Surrogate-model predictions

YH2(111) on a LuS(100) substrate / estimated r²SCAN+rVV10 / separation work 0.95 J/m²
Ag2BaS2(10-11) on a LaBr3(10-10) substrate / estimated r²SCAN+rVV10 / separation work 0.32 J/m²
VH2(110) on a Nb4N5(100) substrate / estimated r²SCAN+rVV10 / separation work 2.3 J/m²
Gd2BiO2(101) on a Cd(10-11) substrate / estimated r²SCAN+rVV10 / separation work 0.78 J/m²
ZrN(100) on a tetragonal HfO2(001) substrate / estimated r²SCAN+rVV10 (remark: this method failed a lab check: work of separation) / separation work 2.01 J/m²
P4/mmm TiAl(001) on P63mc InN(11-20) / estimated r²SCAN+rVV10 (remark: this method failed a lab check: work of separation) / separation work 4.56 J/m²
Pm-3m LaCd(111) on P63/mmc Lu(0001) / estimated r²SCAN+rVV10 / separation work 2.18 J/m²
Pd3S(111) on an Y2BiO2(103) substrate / estimated r²SCAN+rVV10 / separation work 2.02 J/m²
NbGa3(001) on an AuSn(0001) substrate / estimated r²SCAN+rVV10 / separation work 2.23 J/m²
Sc3InN(100) on a HgPo(100) substrate / estimated r²SCAN+rVV10 / separation work 2.86 J/m²
HoHg(100) on a Cu2ZnGeS4(001) substrate / estimated r²SCAN+rVV10 (remark: this method failed a lab check: work of separation) / separation work 3.33 J/m²
Ti3B4(001) on a KBr(110) substrate / estimated r²SCAN+rVV10 (remark: this method failed a lab check: work of separation) / separation work 0.47 J/m²
ThSe(100) on a Hf5Al3N(10-10) substrate / estimated r²SCAN+rVV10 / separation work 1.74 J/m²
MgTe2(110) on a BeSe(110) substrate / estimated r²SCAN+rVV10 / separation work 0.4 J/m²
Fm-3m Pb(100) on P4/nmm LaOF(001) / estimated r²SCAN+rVV10 (remark: this method failed a lab check: work of separation) / separation work 0.37 J/m²
Cmcm Hf3AlN(010) on P6/mmm ThIr5(11-21) / estimated r²SCAN+rVV10 / separation work 5.48 J/m²
Mo3B2(201) on a KErS2(10-14) substrate / estimated r²SCAN+rVV10 (remark: this method failed a lab check: work of separation) / separation work 1.35 J/m²
Zr(0001) on TiB(210) (FeB structure) / estimated r²SCAN+rVV10 (remark: this method has passed no lab check, and failed one on pairs that react) / ideal work of separation (W_sep) 3.82 J/m²
F-43m GaSb(110) on P63/mmc Na3As(0001) / estimated r²SCAN+rVV10 / separation work 0.45 J/m²
Cmcm ScGe(010) on I41md NbP(001) / estimated r²SCAN+rVV10 / separation work 2.94 J/m²
Nb3Pt(100) on a NaF(100) substrate / estimated r²SCAN+rVV10 (remark: this method failed a lab check: work of separation) / separation work 0.76 J/m²
Cu3Sn(100) on a Ti3Se4(10-10) substrate / estimated r²SCAN+rVV10 / separation work 1.2 J/m²
BaO-terminated BaZrO3(001)/Ca(111) interface / estimated r²SCAN+rVV10 (remark: this method failed a lab check: a work of adhesion's change between two substrates) / ideal work of separation (W_sep) 0.85 J/m²
P21/m MoTe2(001) on P2/c ZnWO4(010) / estimated r²SCAN+rVV10 (remark: this method failed a lab check: work of separation) / separation work 0.3 J/m²